Surrogate-model predictions

| crystal | symmetry | case | theory | remark | result |
|---|---|---|---|---|---|
| monoclinic hafnium dioxide | - | complex of hafnium-site lanthanum and vanadium at an interstitial site | surrogate DFT-HSE06 | shallow levels aren't counted | (0/-1) defect level above the top of the valence band 4.23 eV |
| HfZrO4 | Pc | P on Zr's site next to Sb on Zr's site, an ordered alloy | estimated DFT-HSE06 | shallow levels aren't counted | (+3/+2) defect level above the top of the valence band 0.42 eV |
| diamond cubic silicon | Fd$\bar{3}$m | C$_{\mathrm{i}}$-Cr$_{\mathrm{i}}$ | ML-DFT-HSE06 | shallow levels aren't counted | (+1/0) defect level above the top of the valence band 0.25 eV |
| alpha-Al2O3 | R-3c | Sn on Al's site next to interstitial Ni | ML-DFT-HSE06 | shallow levels aren't counted | (+1/0) defect level above the top of the valence band 5.67 eV |
| 4H-silicon carbide | P6$_{3}$mc | Au$_{\mathrm{C}}$-N$_{\mathrm{C}}$ | ML-estimated DFT-HSE06 | shallow levels aren't counted | (+1/0) defect level above the top of the valence band 1.07 eV |
| rhombohedral lanthanum aluminum oxide | R$\bar{3}$c | B$_{\mathrm{Al}}$-Li$_{\mathrm{La}}$ | ML-DFT-HSE06 | shallow levels aren't counted | (-1/-2) defect level above the top of the valence band 0.96 eV |
| monoclinic ZrO2 | P21/c | B on Zr's site next to interstitial vanadium (V, which isn't a vacancy) | ML-estimated DFT-HSE06 | shallow levels aren't counted | (+2/+1) defect level above the top of the valence band 2.81 eV |
| alpha-quartz SiO2 | P3221 | Si on O's site next to interstitial Cu | estimated DFT-HSE06 | shallow levels aren't counted | (-1/-3) defect level above the top of the valence band 7.47 eV |
| wurtzite zinc(II) oxide | - | Fe$_{\mathrm{Zn}}$-Li$_{\mathrm{Zn}}$ | estimated DFT-HSE06 | shallow levels aren't counted | (+1/0) defect level above the top of the valence band 0.44 eV |
| cubic boron arsenide | F$\bar{4}$3m | Mg$_{\mathrm{B}}$-Va$_{\mathrm{As}}$ | estimated DFT-HSE06 | shallow levels aren't counted | (0/-1) defect level above the top of the valence band 1.11 eV |
| A-type lanthanum(III) oxide | - | I$_{\mathrm{O}}$-N$_{\mathrm{O}}$ | surrogate DFT-HSE06 | shallow levels aren't counted | (+6/+5) defect level above the top of the valence band 1.14 eV |
| zinc blende gallium(III) arsenide | - | Cl$_{\mathrm{As}}$-Va$_{\mathrm{As}}$ | ML-estimated DFT-HSE06 | shallow levels aren't counted | (+1/0) defect level above the top of the valence band 1.14 eV |
| boron nitride (BN) | F$\bar{4}$3m | complex of boron-site zirconium and vanadium at an interstitial site | surrogate DFT-HSE06 | shallow levels aren't counted | (-1/-2) defect level above the top of the valence band 5.67 eV |
| cubic diamond (carbon) | - | Be$_{\mathrm{C}}$-Cu$_{\mathrm{i}}$ | ML-estimated DFT-HSE06 | shallow levels aren't counted | (0/-1) defect level above the top of the valence band 1.53 eV |
| Si2N2O | Cmc21 | Be on Si's site next to Ti on Si's site | ML-predicted DFT-HSE06 | shallow levels aren't counted | (-2/-3) defect level above the top of the valence band 5.99 eV |
| wurtzite AlN | P63mc | Mg on Al's site next to interstitial Fe | ML-DFT-HSE06 | shallow levels aren't counted | (0/-1) defect level above the top of the valence band 4.08 eV |
| InGaZnO4 | P2/m | Ag on In's site next to Al on Zn's site, an ordered alloy | surrogate DFT-HSE06 | shallow levels aren't counted | (+1/0) defect level above the top of the valence band 0.46 eV |
| CuAu-I ordered InGaAs2 | P-4m2 | Li on In's site next to interstitial O, an ordered alloy | ML-DFT-HSE06 | shallow levels aren't counted | (0/-1) defect level above the top of the valence band 0.3 eV |
| 2H-WSe2 | P63/mmc | Mg on W's site next to Ti on W's site | surrogate DFT-HSE06 | shallow levels aren't counted | (-2/-3) defect level above the top of the valence band 1.36 eV |
| diamond-cubic Ge | Fd-3m | interstitial K next to interstitial N | ML-predicted DFT-HSE06 | shallow levels aren't counted | (+1/0) defect level above the top of the valence band 0.16 eV |
| wurtzite beryllia | - | Nb$_{\mathrm{Be}}$-Zr$_{\mathrm{Be}}$ | ML-predicted DFT-HSE06 | shallow levels aren't counted | (0/-1) defect level above the top of the valence band 7.35 eV |
| monoclinic gallia | - | Li$_{\mathrm{Ga}}$-O$_{\mathrm{i}}$ | ML-DFT-HSE06 | shallow levels aren't counted | (-2/-4) defect level above the top of the valence band 4.1 eV |
| zinc telluride (ZnTe) | F$\bar{4}$3m | Sn$_{\mathrm{Zn}}$-H$_{\mathrm{i}}$ | ML-estimated DFT-HSE06 | shallow levels aren't counted | (+3/+1) defect level above the top of the valence band 0.19 eV |